Learned estimates of DFT results for possibly hypothetical materials (not calculations).

compound  space group  system  method  result
Sc2VGa2O5  No. 55  -  ML-DFT (r2SCAN)  energy of zero-point lattice vibrations 60.9 meV per atom
Sr3Ge2P4  Pbcn  -  ML-hybrid DFT (HSE06)  predicted min. direct gap 1.38 eV
monoclinic HgCdO2(100) on top of monoclinic YNbO4(010)  -  -  ML-r²SCAN+rVV10 with HSE06 band edges  conduction band step from the substrate to the film -2.10 eV
Hf3GaC  Cmcm  -  ML-DFT (r2SCAN)  longitudinal wave speed cL 5.01 km s⁻¹
Sc2OsSn  No. 11  -  ML-r²SCAN+rVV10  solar absorptance of an opaque sample 46.1 %
Hf3Zn4Cu8Au5  No. 107  -  ML-DFT (r2SCAN)  plasma frequency along the direction where it is lowest 2.82 eV
Pd3AgNi  P21/m  -  ML-DFT (r2SCAN)  Fermi-level spin polarization -55 %
P-3m1 ZrS2(0001) on F-43m InP(111)A, fit 2  -  -  ML-r²SCAN+rVV10  interface dipole 0.77 eV
LaRuSi2  Pnma  -  ML-DFT (r2SCAN)  C_abs/V of a small sphere in water (400–700 nm) 12.7 μm²/μm³
Ta2V2SiW8  No. 2  -  ML-DFT (PBEsol)  V/N 15.1 Å³/atom
SiNi6Cl2O16  No. 164  at T = 300 K  ML-r²SCAN+U  heat-capacity-weighted anharmonic linewidth (% of frequency) 2.09
Ca5Mo4Ga  P4/mmm  -  ML-DFT (r2SCAN)  plasma frequency along the direction where it is lowest 1.45 eV
I4/mcm CuAl2(101) on P4/mmm TiAlN2(110) [rock salt (100)], fit 3  -  -  ML-r²SCAN+rVV10  work function difference (film minus the substrate) 2.23 eV
Ra3Ce2Hf3Pt3S19  No. 1  -  ML-r²SCAN+rVV10  splitting between the lowest and second-lowest conduction bands 0.04 eV
CsCoMn2O6  No. 2  -  ML-r²SCAN+U  μ0M 0.128 T
Ra2Fe7O18  P-1  -  ML-r²SCAN+U  S-wave velocity VS 3.17 km s⁻¹